We used a machine-learned model to estimate what the named method would give for every value below; these are not calculations or measurements. Some random noise has been added.

We consider a Mo–Be defect pair (Mo<sub>i</sub>–Be<sub>Ge</sub>) in Ge, for which the ML-HSE06 binding energy (positive if they attract) (between neutral defects) is 2.0 eV.
Next is the defect in diamond cubic Si (Fd-3m) made by adding an extra nitrogen atom between lattice sites to a single Al2V defect, where ML-HSE06 puts the neutral-interstitial binding energy at 4.6 eV.
The value we adopt for the ML-HSE06 binding energy for neutral pair from neutral constituents (positive = bound) of Fe on Si's site next to interstitial Sc in zinc-blende SiGe (F-43m, an ordered alloy) is about 2.21 eV.
Checked the ML-HSE06 interstitial trapping energy for a complex of one vacancy and three Te on adjoining lattice sites in diamond cubic Si (Fd-3m) with one ruthenium atom in an interstitial position attached (remark: all defects neutral) and got about 1.0 eV.
For the silver-antimony pair (Ag_i–Sb_Ge) in diamond-cubic Ge, the Eb (neutral pair from neutral constituents, > 0 is attractive) expected from ML-HSE06 is 0.5 eV.
We report the ML-HSE06 binding energy Eb (energy released on pairing) for neutral defects for the cobalt-chromium pair (Co_i–Cr_i) in silicon as 1.1 eV.
Entry for diamond cubic Si (Fd-3m) containing a single boron interstitial attached to the dopant-decorated vacancy SbV (remark: all defects neutral): ML-HSE06 binding energy of the added interstitial = 6.4 eV.
If you need the binding energy E_b for neutral defects (isolated defects minus complex) for the W-H pair (Wᵢ–Hᵢ) in diamond-cubic germanium (Fd3̄m, #227), ML-HSE06 gives about 1.33 eV.
The ML-HSE06 value of the complex binding energy (> 0 is attractive) for neutral defects for Zr_i-Sr_Si in silicon-I is about 2.6 eV.
